Surrogate-model predictions

monoclinic HfO2 (P21/c), Cu at the Hf position neighboring Si at the Hf position (CuHf–SiHf) / ML-predicted HSE / pairing energy ((Cu_Hf–Si_Hf)²⁺ from Cu_Hf⁺ + Si_Hf⁺, energy released on pairing) 0.69 eV
zinc blende ZnSe (F-43m), Ga at the Se position neighboring Re at the Zn position (GaSe–ReZn) / ML-predicted HSE / pairing energy (E_F at the VBM, energy released on pairing) -0.16 eV
α-quartz SiO2 (P3221), P at the Si position neighboring Li at an interstitial site (P_Si–Li_i) / ML-estimated HSE / pairing energy ((P_Si–Li_i)⁰ from P_Si⁻ + Li_i⁺, energy released on pairing) 2.1 eV
rhombohedral LaAlO3 (R-3c), Ca on La's site next to Ti on Al's site / estimated HSE / pairing energy (neutral pair from neutral constituents, energy released on pairing) 4.01 eV
α-Al2O3 (R-3c), Ga at the Al position neighboring Co at an interstitial site (Ga_Al–Co_i) / surrogate HSE / pairing energy ((Ga_Al–Co_i)³⁺ from Ga_Al⁰ + Co_i³⁺, energy released on pairing) 0.14 eV
Si-I, substitutional Ag dopant neighboring a substitutional S dopant (AgSi–SSi) / ML-HSE / pairing energy ((Ag_Si–S_Si)⁻ from Ag_Si⁻ + S_Si⁰, energy released on pairing) 2.27 eV
cubic diamond (C), substitutional In dopant neighboring a substitutional N dopant (InC–NC) / ML-HSE / pairing energy (E_F at midgap, energy released on pairing) 3.36 eV
zinc blende Si0.5Ge0.5 (F-43m), Bi at the Ge position neighboring Na at an interstitial site (Bi_Ge–Na_i), chemically ordered alloy / ML-predicted HSE / pairing energy ((Bi_Ge–Na_i)⁰ from Bi_Ge⁺ + Na_i⁺ + 2 e⁻, energy released on pairing) 0.15 eV
BN (F-43m), Sc at the B position neighboring a N vacancy (ScB–VN) / ML-HSE / pairing energy (neutral pair from neutral constituents, energy released on pairing) 3.11 eV
monoclinic ZrO2 (P21/c), La at the Zr position neighboring N at an interstitial site (La_Zr–N_i) / ML-estimated HSE / pairing energy (Fermi level at the host's own trapped hole's level, energy released on pairing) 0.59 eV
CuAu-type In0.5Ga0.5As, Al at the In position neighboring Al at the In position (AlIn–AlIn), chemically ordered alloy / surrogate HSE / pairing energy (neutral pair from neutral constituents, energy released on pairing) -0.11 eV
B4 ZnO, Li at the Zn position neighboring Ni at the Zn position (LiZn–NiZn) / surrogate HSE / pairing energy (neutral pair from neutral constituents, energy released on pairing) 0.74 eV
anatase TiO2 (I41/amd), As at the O position neighboring Mn at the Ti position (AsO–MnTi) / ML-HSE / pairing energy (neutral pair from neutral constituents, energy released on pairing) 0.99 eV
wurtzite GaN, As at the N position neighboring F at an interstitial site (As_N–F_i) / surrogate HSE / pairing energy ((As_N–F_i)³⁺ from As_N⁺ + F_i⁺ + h⁺, energy released on pairing) 1.68 eV
rutile SnO2, Be at the Sn position neighboring Ni at an interstitial site (Be_Sn–Ni_i) / estimated HSE / pairing energy (neutral pair from neutral constituents, energy released on pairing) 5.3 eV
3C-SiC, Be at the Si position neighboring Pt at the C position (BeSi–PtC) / ML-predicted HSE / pairing energy (E_F at midgap, energy released on pairing) 3.59 eV
w-AlN, As at the N position neighboring Ge at the Al position (AsN–GeAl) / surrogate HSE / pairing energy ((As_N–Ge_Al)⁻ from As_N⁰ + Ge_Al⁻, energy released on pairing) 0.9 eV
tetragonal GeO2, C at the O position neighboring N at the O position (CO–NO) / ML-predicted HSE / pairing energy ((C_O–N_O)⁺ from C_O⁺ + N_O⁰, energy released on pairing) 2.55 eV
β-Ga2O3 (C2/m), Ta at the Ga position neighboring Zr at the Ga position (TaGa–ZrGa) / ML-HSE / pairing energy (E_F at midgap, energy released on pairing) -0.61 eV
2H-MoS2 (P63/mmc), Ti at the Mo position neighboring K at an interstitial site (Ti_Mo–K_i) / ML-HSE / pairing energy (E_F at midgap, energy released on pairing) 0.9 eV
zinc blende GaAs, I at the As position neighboring Ti at the Ga position (IAs–TiGa) / surrogate HSE / pairing energy ((I_As–Ti_Ga)⁰ from I_As⁰ + Ti_Ga⁰, energy released on pairing) 0.51 eV
hexagonal La2O3 (P-3m1), Si on La's site next to interstitial Co / ML-predicted HSE / pairing energy ((Si_La–Co_i)³⁺ from Si_La⁺ + Co_i²⁺, energy released on pairing) 0.43 eV
ceria (CeO2), Te at the O position neighboring an O vacancy (TeO–VO) / ML-estimated HSE / pairing energy ((Te_O–V_O)²⁺ from Te_O⁰ + V_O²⁺, energy released on pairing) 1.25 eV
zinc blende GaP, Sn at the Ga position neighboring Na at an interstitial site (Sn_Ga–Na_i) / ML-estimated HSE / pairing energy ((Sn_Ga–Na_i)²⁺ from Sn_Ga⁺ + Na_i⁺, energy released on pairing) -0.35 eV
MgO (Fm-3m), B at the Mg position neighboring F at an interstitial site (B_Mg–F_i) / ML-estimated HSE / pairing energy ((B_Mg–F_i)⁰ from B_Mg⁺ + F_i⁻, energy released on pairing) 1.69 eV
tetragonal SrTiO3 (I4/mcm), Li on Ti's site next to interstitial F / surrogate HSE / pairing energy ((Li_Ti–F_i)²⁻ from Li_Ti⁻ + F_i⁻, energy released on pairing) 0.85 eV
zircon (ZrSiO4), Al at the Si position neighboring Ge at the Si position (AlSi–GeSi) / estimated HSE / pairing energy ((Al_Si–Ge_Si)⁺ from Al_Si⁺ + Ge_Si⁰, energy released on pairing) 0.2 eV
zinc blende GaSb (F-43m), Be at the Ga position neighboring P at the Sb position (BeGa–PSb) / ML-HSE / pairing energy (E_F at midgap, energy released on pairing) -0.04 eV
HfZrO4 (Pc), La on Hf's site next to interstitial Li, an ordered alloy / ML-estimated HSE / pairing energy ((La_Hf–Li_i)³⁻ from La_Hf⁻ + Li_i⁻ + e⁻, energy released on pairing) 0.33 eV
2H-WSe2, Si at the Se position neighboring Fe at an interstitial site (Si_Se–Fe_i) / estimated HSE / pairing energy (neutral pair from neutral constituents, energy released on pairing) 2.34 eV
cubic In2O3, H at an interstitial site neighboring H at an interstitial site (H_i–H_i) / ML-HSE / pairing energy (E_F at the CBM, energy released on pairing) -0.28 eV